Machine-learning estimates, not calculations

Q: What does ML-estimated r2SCAN+rVV10 give for F-43m CdSe(110) on P42/mnm MgF2(110)?
A: The work of separation W_sep is 0.3 J/m^2.

Q: What does ML-estimated r2SCAN+rVV10 give for Cr3C(001)/Mn2Au(001)?
A: The work of separation W_sep is 4.68 J/m^2.

Q: What does ML-estimated r2SCAN+rVV10 give for WSi2(101)/Nb3Se4(10-10)?
A: The work of separation W_sep is 1.59 J/m^2.

Q: What does ML-estimated r2SCAN+rVV10 give for Zr(0001) on LaGaO3(010) (orthorhombic perovskite structure) (remark: this method failed a lab check: a work of adhesion's change between two substrates)?
A: The work of separation W_sep is 3.82 J/m^2.

Q: What does ML-estimated r2SCAN+rVV10 give for LuIr2(100)/Hf5Te4(110)?
A: The work of separation W_sep is 2.4 J/m^2.

Q: What does ML-estimated r2SCAN+rVV10 give for CsN3(112)/LiRhO2(10-14)?
A: The work of separation W_sep is 1.19 J/m^2.

Q: What does ML-estimated r2SCAN+rVV10 give for SrMoO4(001)/CaMoO4(001)?
A: The work of separation W_sep is 1.36 J/m^2.

Task: estimate the ML-estimated r2SCAN+rVV10 result for ScGe2(001)/Ta2C(01-11).
Answer: work of separation W_sep 2.74 J/m^2

Task: estimate the ML-estimated r2SCAN+rVV10 result for ScS(100)/TmIn3(110).
Answer: work of separation W_sep 1 J/m^2

Task: estimate the ML-estimated r2SCAN+rVV10 result for SrBiO3(011)/SiC(111)A (F-43m).
Answer: work of separation W_sep 4.27 J/m^2

Task: estimate the ML-estimated r2SCAN+rVV10 result for RhTe(10-11)/ScVO4(100) (remark: this method failed a lab check: work of separation).
Answer: work of separation W_sep 0.4 J/m^2

Q: What does ML-estimated r2SCAN+rVV10 give for TiN(100)/Li2PdO2(001) (remark: this method failed a lab check: work of separation)?
A: The work of separation W_sep is 1.53 J/m^2.